Rough figures, taken from calculations and perturbed at random

With approximate HSE06, we obtain for a complex of aluminum at a silicon site and substitutional beryllium on the silicon sublattice in 4H-SiC a -2/-3 level, VBM-referenced of 1.45 eV. Calculations on La on Hf's site next to Sc on Hf's site in monoclinic HfO2 with approximate HSE06 (remark: the host may rearrange around La_Hf–Sc_Hf(0)) yield a thermodynamic charge transition level (0/-2) from the valence band of 1.72 eV. With approximate HSE06, we obtain for a complex of substitutional F on the O site and As at a site normally held by Ge at nearest-neighbour separation in rutile GeO2 a transition level for +2/0 relative to the VBM of 3.06 eV. With approximate HSE06, we obtain for substitutional N on the O sublattice in MgO [Fm-3m] (remark: N_O(+4) may not be converged) a position of the +4/+3 level above the VBM of 0.36 eV. With approximate HSE06, we obtain for substitutional Al on the Hf sublattice paired with a N_O substitution in Hf0.5Zr0.5O2 in hafnia's polar orthorhombic form, with Hf and Zr in alternate (001) planes (remark: the host may rearrange around Al_Hf–N_O(+6); Al_Hf–N_O(+6) may not be converged; Al_Hf–N_O(+4) has rearranged away from the named sites) a transition level for +6/+4 relative to the VBM of 0.99 eV. With approximate HSE06, we obtain for F at a site normally held by O and the Y-on-Sn substitution side by side in litharge-type SnO (remark: F_O–Y_Sn(+2) has rearranged away from the named sites; F_O–Y_Sn(0) has rearranged away from the named sites) a ε(+2/0) − E_V of 0.22 eV. Calculations on the P_Si substitutional defect next to a single H interstitial in hafnon, HfSiO4 with approximate HSE06 (remark: some electrons of P_Si–H_i(-4) may be the host's own) yield a -2/-4 ionization level above the VBM of 7 eV. With approximate HSE06, we obtain for Fe on Ga's site next to Ge on Ga's site in wurtzite GaN [P63mc] an energy of the +1/0 transition above the valence band top of 2.42 eV. Calculations on the Be_Al-Be_Al complex in wurtzite AlN with approximate HSE06 (remark: the host may rearrange around Be_Al–Be_Al(+1)) yield a +1/-1 level, VBM-referenced of 1 eV. Calculations on tin in place of one gallium atom beside substitutional nitrogen on the oxygen sublattice in InGaZnO4 [P2/m] (an ordered alloy) with approximate HSE06 yield a ε(+1/0) − E_V of 1.28 eV. Calculations on a single N atom replacing O with substitutional Ge on the Y site as its nearest neighbour in bixbyite Y2O3 with approximate HSE06 (remark: some electrons of Ge_Y–N_O(-3) may be the host's own) yield a transition level for -2/-3 relative to the VBM of 5.43 eV. With approximate HSE06, we obtain for C substituting for O paired with a S atom occupying an O site in α-quartz SiO2 [P3221] (remark: the host may rearrange around C_O–S_O(+2)) a transition level above valence band (+2/+1) of 1.82 eV. With approximate HSE06, we obtain for substitutional chlorine on the oxygen sublattice next to a nitrogen atom occupying an oxygen site in monoclinic ZrO2 (remark: Cl_O–N_O(+5) may not be converged) a transition level above valence band (+5/+3) of 0.9 eV. Calculations on arsenic in place of one carbon atom paired with oxygen replacing a carbon atom in diamond with approximate HSE06 yield a ε(+2/+1) − E_V of 0.8 eV. Calculations on C on Si's site next to Hf on Si's site in β-Si3N4 with approximate HSE06 yield a transition level for +1/0 relative to the VBM of 0.54 eV. With approximate HSE06, we obtain for calcium on the aluminum site in α-Al2O3 a transition level above valence band (+1/0) of 1.13 eV. With approximate HSE06, we obtain for interstitial O in cubic In2O3 a location of ε(+1/0) above the valence band edge of 0.57 eV. With approximate HSE06, we obtain for the Mg_Zn-S_O pair in wurtzite ZnO a transition level above valence band (+2/0) of 0.51 eV. With approximate HSE06, we obtain for the B_Si-V_O complex in sinoite (Si2N2O) a +1/0 level relative to the VBM of 3.09 eV. With approximate HSE06, we obtain for substitutional Ga on the P sublattice in zinc-blende InP (remark: Ga_P(+1) can rearrange into a lower defect) a +1/0 thermodynamic level (from VBM) of 0.25 eV.